{"compound": "B1 Cu2 Rh4 Y2", "space_group": "No. 139", "method": "ML-r2SCAN meta-GGA", "resistivity times mean free path [×10⁻¹⁶ Ω m²]": 19.5}
{"compound": "Sr3(PO4)2", "space_group": "R-3m", "method": "ML-r2SCAN meta-GGA", "vibrational free energy (600 K) [meV/atom]": -38}
{"compound": "SrAu4", "space_group": "I4/mmm", "method": "ML-r2SCAN meta-GGA", "elastic constant (C12) [GPa]": 72}
{"compound": "Br5 Cs1 Pb2", "space_group": "No. 140", "method": "ML-HSE06 hybrid DFT", "estimated band gap with spin-orbit coupling [eV]": 3.31}
{"compound": "Ga2GeTe4", "space_group": "I-4", "method": "ML-r2SCAN+rVV10", "electron mass (in the ab plane) [m_e]": 0.39}
{"compound": "C4 V3 W3", "space_group": "No. 38", "method": "ML-r2SCAN meta-GGA", "width of hyperbolic range [eV]": 0.000}
{"compound": "Mo3AuC2", "space_group": "P63/mmc", "method": "ML-r2SCAN meta-GGA", "mean interband ε2 from 800 to 2500 nm": 48.8}
{"compound": "Zr2RhPt9", "space_group": "P4/mmm", "method": "ML-r2SCAN meta-GGA", "states at Fermi level with spin-orbit coupling [per eV per atom]": 0.75}
{"compound": "Ce (001) bonded to SiC (10−10) (4H structure)", "method": "ML-r2SCAN+rVV10", "remark": "this method failed a lab check", "contact angle [degrees]": 2}
{"compound": "Ag8 Al4 F28 Mg3 Ni1", "space_group": "No. 60", "method": "ML-r2SCAN meta-GGA", "distance to the next valence band [eV]": 0.000}
{"compound": "Ca4Pd2Au", "space_group": "I-42d", "method": "ML-r2SCAN meta-GGA", "elastic constant (C44) [GPa]": 19.7}
{"compound": "Fr1 Mg5 S6", "space_group": "No. 12", "method": "ML-r2SCAN meta-GGA", "mean interband ε2 from 800 to 2500 nm": 2.7}
{"compound": "C11H9F2NO2", "space_group": "No. 2", "method": "ML-r2SCAN+rVV10 shifted to the HSE06 gap", "Abbe number": 17.9}
{"compound": "Ni3 O4 Tl2", "space_group": "No. 69", "method": "ML-r2SCAN meta-GGA", "distance to the next valence band [eV]": 0.192}
{"compound": "Ag1 Ca2 Ge4 Pd3", "space_group": "No. 115", "method": "ML-r2SCAN meta-GGA", "least unscreened plasma energy over polarisations [eV]": 3.89}
{"compound": "Ca3 Ni4 Zr1", "space_group": "No. 166", "method": "ML-r2SCAN meta-GGA", "unscreened plasma energy of free electrons [eV]": 3.87}